Task: estimate the ML-r²SCAN result for ZnAg₂Al₉ intermetallic [P4/mmm, No. 123].
Answer: bulk modulus 94 GPa

Task: estimate the ML-HSE result for the (0 0 1) face of palladium lead fluoride (Pd₂PbF₁₀) [P1̄, No. 2] (from the bulk band edges).
Answer: ionization potential 10.18 eV

Q: What does ML-r2SCAN+rVV10 give for Y5Bi5Se9S6 [R3m]?
A: The bulk modulus is 37.9 GPa.

Task: estimate the ML-r²SCAN result for MgPdAuIn intermetallic [F4̄3m, No. 216].
Answer: bulk modulus 114 GPa

Q: What does ML-HSE06+SOC give for GaAs/In₀.₄₃₇₅Ga₀.₅₆₂₅As₀.₃₁₂₅Sb₀.₆₈₇₅ (substrate: InP(110)) (remark: this method failed a lab check)?
A: The hole barrier from the first layer into the second is -0.65 eV.

Q: What does ML-r²SCAN give for the (1 1 1) face of CaIrIn₄ intermetallic [Pmma, No. 51]?
A: The work function is 3.85 eV.

Task: estimate the ML-r2SCAN+rVV10 result for amorphous Sb42S58 (remark: a learned potential made the glass).
Answer: density 4.12 g/cm³

Q: What does ML-r2SCAN+rVV10 give for C₁₅H₁₉NO₅ [P1̄, No. 2]?
A: The hole mass is 10.5 m_e.

Task: estimate the ML-r²SCAN result for Sr₆CaZr(BO₃)₆ [R3̄, No. 148].
Answer: hole mass 10.9 m_e

Q: What does ML-r²SCAN give for HfO₂ covered by CaCd, with 7 interfacial O atoms per nm² (remark: a learned potential made the glass; this method failed a lab check)?
A: The effective work function is 3.65 eV.

Task: estimate the ML-r²SCAN result for the (0 0 1) face of Ca₄₈La₇Mo intermetallic [P4/nbm, No. 125].
Answer: surface energy 0.48 J/m2

Q: What does ML-r2SCAN+rVV10 give for amorphous BH (atomic ratio B:H = 79:21, density 2.080 g/cm³) (remark: a learned potential made the glass)?
A: The Young's modulus is 256 GPa.

Task: estimate the ML-HSE06+SOC result for Ge₀.₄₃₇₅Sn₀.₅₆₂₅/Ge₀.₁₈₇₅Si₀.₈₁₂₅ (substrate: Si₀.₅Ge₀.₅(001)) (remark: this method failed a lab check).
Answer: electron barrier from the first layer into the second -0.27 eV

Task: estimate the ML-r2SCAN, quasi-harmonic to first order result for CoPt3Si8 [Pm-3m].
Answer: mean linear thermal expansion at 300 K by r2SCAN 8.4 10⁻⁶/K

Task: estimate the ML-HSE result for thallium chromium tin sulfide (Tl₂Cr₂SnS₆) [P1̄, No. 2].
Answer: estimated band gap 1.45 eV

Q: What does ML-r2SCAN+rVV10 give for amorphous hafnium aluminum oxynitride (Hf₀.₉₇Al₀.₀₃O₁.₅₉₅N₀.₂₆) (remark: a learned potential made the glass)?
A: The Young's modulus is 158 GPa.

Q: What does ML-HSE give for the (001) surface of AlInGaP3 [P-1] (from the bulk band edges)?
A: The ionization potential is 5.54 eV.

Q: What does ML-r²SCAN give for BeB4S7 [C2] (remark: without LO-TO splitting)?
A: The highest zone-center phonon is 779 cm-1.

Q: What does ML-r²SCAN give for the (1 1 0) face of potassium zinc hafnium telluride (K₂ZnHfTe₄) [I4̄2m, No. 121]?
A: The ionization potential is 3.67 eV.

Task: estimate the ML-r2SCAN and r2SCAN+rVV10 result for HgCdS4 [P21/c].
Answer: static dielectric constant 14.5

Task: estimate the ML-r²SCAN result for amorphous Sb47Al41Ti12 oxynitride with 32% N (remark: a learned potential made the glass).
Answer: formation energy -1.86 eV/atom

Task: estimate the ML-r²SCAN result for the (213̄4) face of strontium nickel oxide (Sr₆Ni₅O₁₅) [R3̄, No. 148].
Answer: adsorption energy of O by r2SCAN 1.76 eV

Task: estimate the ML-r²SCAN result for ErU₃B₈Os₁₂ [Amm2, No. 38].
Answer: plasma frequency 2.02 eV

Q: What does ML-r2SCAN+rVV10 give for amorphous silicon boron oxynitride (Si₀.₈₉B₀.₁₁O₁.₆₄₁N₀.₂₀₃) (remark: a learned potential made the glass)?
A: The formation energy is -2.67 eV/atom.

Q: What does ML-HSE06+SOC give for Cd₀.₉₃₇₅Zn₀.₀₆₂₅Te/Mg₀.₄₃₇₅Hg₀.₅₆₂₅Te (substrate: CdTe(001)) (remark: this method failed a lab check)?
A: The electron barrier from the first layer into the second is -0.30 eV.

Q: What does ML-r2SCAN+rVV10 give for the (1 1 2) face of HfNiCu₂ intermetallic [I4/mmm, No. 139]?
A: The surface energy is 2.14 J/m2.

Q: What does ML-HSE06 with spin-orbit coupling where it matters, over all directions give for CdIn₄Ga₂B₆Se₄O₁₅ [Ima2, No. 46]?
A: The electron effective mass is 0.38 m_e.

Q: What does an ML model of the study of adsorption in HSE06 (starting from r2SCAN's structures) give for a (0 0 1)-oriented Co₉GeSi₂ surface [Pmmn, No. 59]?
A: The adsorption energy of H by HSE06 is -0.68 eV.

Task: estimate the ML-DD-RSH-CAM result for P on Se's site in Cu2HgGeSeS3 [Cm] (remark: further charges may be stable).
Answer: transition level above valence band (0/-1) 0.67 eV

Q: What does ML-r²SCAN give for HfO₂ covered by Y₃Mo (remark: a learned potential made the glass)?
A: The unrelaxed work of separation is 3.56 J/m².

Task: estimate the ML-r2SCAN+rVV10 result for hexagonal Na₃Sb(101̄0)/Zn₂PC₃(100) [Cmc2₁] (remark: this method failed a lab check).
Answer: work of separation 0.76 J/m²

Task: estimate the ML-r2SCAN, quasi-harmonic to first order result for strontium ruthenium carbide (SrRu₂C₂) [Fddd, No. 70].
Answer: mean linear thermal expansion at 300 K by r2SCAN 5.9 10⁻⁶/K